Machine-learning estimates, not calculations

surrogate r2SCAN+rVV10 predicts that a TaNi2(110)/Nb3B4(001) stack has a work of separation of 4.5 J/m².

surrogate r2SCAN+rVV10 gives P21/m Nb2Se3(10-1) on Pm-3n V3Si(100) a work of separation of 2.01 J/m².

surrogate r2SCAN+rVV10 gives a TbAsO4(100)/wurtzite CuI(10-10) stack a work of separation of 0.37 J/m².

surrogate r2SCAN+rVV10 gives Im-3m K(111) on Pm-3n Nb3Sn(100) a work of separation of 1.04 J/m².

surrogate r2SCAN+rVV10 predicts that a TlInSe2(110)/Ge(100) stack has a work of separation of 0.9 J/m².

surrogate r2SCAN+rVV10 predicts that a Nb5Te4(100)/TbAs(100) stack has a work of separation of 0.39 J/m².

surrogate r2SCAN+rVV10 gives Fm-3m YB12(100) on Pbca HfO2(010) (remark: this method failed a lab check: work of separation) a work of separation of 2.8 J/m².

surrogate r2SCAN+rVV10 predicts that a TaSi2(0001)/Nb2AlC(0001) stack has a work of separation of 5.25 J/m².

surrogate r2SCAN+rVV10 predicts that a CaMgC2O6(10-14)/InPO4(010) stack has a work of separation of 0.69 J/m².

surrogate r2SCAN+rVV10 gives a Ru(0001) coating on WC-ended ζ-Fe2N-type W2C(110) (remark: this method has passed no lab check, and failed one on pairs that react) a work of separation of 4.85 J/m².

surrogate r2SCAN+rVV10 predicts that a Ti5Se4(110)/BeAl2O4(100) stack (remark: this method failed a lab check: work of separation) has a work of separation of 0.96 J/m².

surrogate r2SCAN+rVV10 gives a BaSnO3(100)/Li2S(110) stack a work of separation of 1.18 J/m².

surrogate r2SCAN+rVV10 predicts that a Li(110)/TiSe2(0001) stack has a work of separation of 1.88 J/m².

surrogate r2SCAN+rVV10 gives a Cr3C(011)/CdF2(110) stack (remark: this method failed a lab check: work of separation) a work of separation of 2.22 J/m².

surrogate r2SCAN+rVV10 predicts that a Ba(110) coating on rhombohedral trifluoride-type AlF3(01−12) (remark: this method failed a lab check: a work of adhesion's change between two substrates) has a work of separation of 0.92 J/m².

surrogate r2SCAN+rVV10 predicts that a Cu3Au(111)/LaZn(111) stack has a work of separation of 2.57 J/m².

surrogate r2SCAN+rVV10 predicts that an Ag(111)/CaI2(0001) stack (remark: this method failed a lab check: work of separation) has a work of separation of 0.32 J/m².

surrogate r2SCAN+rVV10 gives a TaNi3(010)/NbRu(101) stack a work of separation of 5.22 J/m².

surrogate r2SCAN+rVV10 predicts that a ZrN(100)/AlInN2(010) [wurtzite (10-10)] stack (remark: this method failed a lab check: work of separation) has a work of separation of 2.2 J/m².

surrogate r2SCAN+rVV10 gives a NbAs(001)/Ir4Si5(100) stack a work of separation of 3.73 J/m².

surrogate r2SCAN+rVV10 predicts that a Ti(0001)/Ba2TiO4(001) stack (remark: this method failed a lab check: work of separation) has a work of separation of 1.5 J/m².

surrogate r2SCAN+rVV10 gives a NdB6(111)/YPO4(110) stack (remark: this method failed a lab check: work of separation) a work of separation of 1.1 J/m².

surrogate r2SCAN+rVV10 predicts that a BaF2(110)/hexagonal GaN(10-10) stack has a work of separation of 0.79 J/m².

surrogate r2SCAN+rVV10 predicts that a CuAu(001)/Ti2O(10-10) stack has a work of separation of 4.19 J/m².